Machine-learning estimates, not calculations

wurtzite CuI(10-10)/PbF2(111) junction by ML-predicted r2SCAN+rVV10 => work of separation 0.38 J/m^2
PtSi(011)/Mn3Ga(001) junction by ML-predicted r2SCAN+rVV10 => work of separation 3.02 J/m^2
Pm-3m VTc(111) on P4/mmm NbIr(100) by ML-predicted r2SCAN+rVV10 => work of separation 5.67 J/m^2
ZrTe(11-20)/tetragonal YSi2(103) junction by ML-predicted r2SCAN+rVV10 => work of separation 1.54 J/m^2
Ba3Nb2O8(0001)/tetragonal HfO2(101) junction by ML-predicted r2SCAN+rVV10 => work of separation 0.61 J/m^2
Pnma TiB(210) on P63/mmc TaS2(0001) by ML-predicted r2SCAN+rVV10 => work of separation 1.91 J/m^2
SrCO3(101)/GeAsSe(001) junction by ML-predicted r2SCAN+rVV10 => work of separation 0.26 J/m^2
NbB2(10-11)/Tl(0001) junction by ML-predicted r2SCAN+rVV10 => work of separation 1.31 J/m^2
P42/mnm Bi2MgO6(101) on Cmc21 Si2N2O(110) by ML-predicted r2SCAN+rVV10 => work of separation 3.43 J/m^2
Ir(100)/LiPd(10-11) junction by ML-predicted r2SCAN+rVV10 => work of separation 3.82 J/m^2
Tc(0001)/MoC(11-20) junction by ML-predicted r2SCAN+rVV10 => work of separation 4.91 J/m^2
Ru(10-10)/monoclinic ZrO2(110) junction by ML-predicted r2SCAN+rVV10 (remark: this method failed a lab check: work of separation) => work of separation 1.61 J/m^2